Q: What does ML-DFT (r2SCAN) give for a dilute solid solution of calcium in W in P4₁32, #213?
A: The heat of solution from its element is 4.25 eV.

Q: What does ML-r2SCAN+rVV10, quasi-harmonic to first order give for titanium antimonide (TiSb₂) in C2/m, #12?
A: The mean linear thermal expansion at 300 K by r2SCAN is 12.3 10⁻⁶/K.

Task: estimate the ML-DFT (r2SCAN) result for ordered Ta₀.₅Nb₀.₅Sn₂(102) in I4/mcm, #140.
Answer: surface energy 1.13 J/m²

Q: What does ML-r2SCAN+rVV10 give for strontium ruthenium nitride (Sr₂RuN₂) in I4/mmm, #139?
A: The shear modulus is 40.0 GPa.